A fitted model's guesses for materials that may not exist

Calculations on As2S3 [Pnma] with ML-r2SCAN+rVV10 yield a maximum phonon gap width Δω_max of 16 cm⁻¹.